Q: What does ML-DFT (r2SCAN) give for Ga3 Ru4 Ti1 in I4/mmm?
A: The cohesive energy (E$_{coh}$) is 5.33 eV per atom.

Task: estimate the ML-DFT (r2SCAN) result for Gd1 Ge2 Sr1 Zn2 in P$\bar{3}$m1.
Answer: cohesive energy (E$_{coh}$) 3.40 eV per atom

Q: What does ML-DFT (r2SCAN) give for Mg4 Pd2 Rh5 in I4/mmm?
A: The cohesive energy (E$_{coh}$) is 4.21 eV per atom.

Task: estimate the ML-r2SCAN+rVV10 result for ordered Ba$_{0.25}$Ca$_{0.75}$Ni$_2$As$_2$ in P$\bar{4}$2m.
Answer: cohesive energy (E$_{coh}$) 4.34 eV per atom

Task: estimate the ML-DFT (r2SCAN) result for B2 Ca1 La2 O9 Si1 in P3c1.
Answer: cohesive energy (E$_{coh}$) 6.82 eV per atom

Q: What does ML-r2SCAN+rVV10 give for Ag6 Ge3 Hg2 S12 Zn1 in P4/mmm?
A: The cohesive energy (E$_{coh}$) is 3.23 eV per atom.

Q: What does ML-DFT (r2SCAN) give for Al1 Co2 Rh1 Ru1 in C2/m?
A: The cohesive energy (E$_{coh}$) is 5.17 eV per atom.

Q: What does ML-DFT (r2SCAN) give for Ba1 Ge2 Rh3 in P6/mmm?
A: The cohesive energy (E$_{coh}$) is 5.05 eV per atom.

Q: What does ML-DFT (r2SCAN) give for Au1 Ba2 In2 in C2/m?
A: The cohesive energy (E$_{coh}$) is 3.11 eV per atom.

Task: estimate the ML-DFT (r2SCAN) result for Ag1 Ba5 Re5 in P$\bar{6}$m2.
Answer: cohesive energy (E$_{coh}$) 4.58 eV per atom

Task: estimate the ML-DFT (r2SCAN) result for ordered Zn$_{0.5}$Cd$_{0.5}$Ge$_3$Bi$_2$S$_7$ in Cc.
Answer: cohesive energy (E$_{coh}$) 3.30 eV per atom

Q: What does ML-DFT (r2SCAN) give for PtAuHg2 in I4/mmm?
A: The cohesive energy (E$_{coh}$) is 2.57 eV per atom.

Task: estimate the ML-DFT (r2SCAN) result for O2 Pd1 Rb2 in Immm.
Answer: cohesive energy (E$_{coh}$) 3.45 eV per atom

Q: What does ML-DFT (r2SCAN) give for Bi1 Ca1 O3 in Pnma?
A: The cohesive energy (E$_{coh}$) is 4.49 eV per atom.

Task: estimate the ML-DFT (r2SCAN) result for Fe9 Mg1 N3 Sn2 in P$\bar{3}$1m.
Answer: cohesive energy (E$_{coh}$) 4.30 eV per atom

Task: estimate the ML-DFT (r2SCAN) result for Cl6 Hg2 Ra1 in P$\bar{3}$1m.
Answer: cohesive energy (E$_{coh}$) 2.62 eV per atom

Task: estimate the ML-r2SCAN+rVV10 result for La4 Sb3 Te1 in P2/c.
Answer: cohesive energy (E$_{coh}$) 5.11 eV per atom

Q: What does ML-DFT (r2SCAN) give for Na4MgIn4Cu9 in P3m1?
A: The cohesive energy (E$_{coh}$) is 2.86 eV per atom.

Q: What does ML-DFT (r2SCAN) give for Co6 Hf1 Si4 in P$\bar{6}$m2?
A: The cohesive energy (E$_{coh}$) is 5.35 eV per atom.

Q: What does ML-DFT (r2SCAN) give for KAsOsO6 in P312?
A: The cohesive energy (E$_{coh}$) is 4.55 eV per atom.

Task: estimate the ML-DFT (r2SCAN) result for Al7 Cu2 Ni1 Zn2 in P4/mmm.
Answer: cohesive energy (E$_{coh}$) 3.56 eV per atom

Task: estimate the ML-r2SCAN+rVV10 result for Lu1 Os2 Ta1 in Fm$\bar{3}$m.
Answer: cohesive energy (E$_{coh}$) 7.85 eV per atom

Q: What does ML-DFT (r2SCAN) give for Pd2 Pt7 Sr2 Y1 in R$\bar{3}$m?
A: The cohesive energy (E$_{coh}$) is 5.51 eV per atom.

Q: What does ML-DFT (r2SCAN) give for TlGeSbO6 in P-31c?
A: The cohesive energy (E$_{coh}$) is 4.24 eV per atom.

Task: estimate the ML-DFT (r2SCAN) result for Ge2 Ni1 Y1 in Cmmm.
Answer: cohesive energy (E$_{coh}$) 4.86 eV per atom

Task: estimate the ML-DFT (r2SCAN) result for Au2 Ge4 Ir2 La1 Mg2 in Immm.
Answer: cohesive energy (E$_{coh}$) 4.52 eV per atom

Q: What does ML-DFT (r2SCAN) give for La2MnIrN4 in C2/m?
A: The cohesive energy (E$_{coh}$) is 5.59 eV per atom.

Task: estimate the ML-r2SCAN+rVV10 result for (H$_3$O)Cl·5H$_2$O in Pbcm.
Answer: cohesive energy (E$_{coh}$) 3.49 eV per atom

Q: What does ML-r2SCAN+rVV10 give for Ca1 F4 Ge1 in P$\bar{1}$?
A: The cohesive energy (E$_{coh}$) is 4.93 eV per atom.

Q: What does ML-r2SCAN+rVV10 give for La1 O2 Sb1 Te1 in P4$_3$32?
A: The cohesive energy (E$_{coh}$) is 5.23 eV per atom.

Task: estimate the ML-DFT (r2SCAN) result for N1 Sc6 Zn2 in R$\bar{3}$.
Answer: cohesive energy (E$_{coh}$) 4.18 eV per atom

Q: What does ML-DFT (r2SCAN) give for Ba1 Mg9 Pt1 in P6$_3$/mmc?
A: The cohesive energy (E$_{coh}$) is 2.31 eV per atom.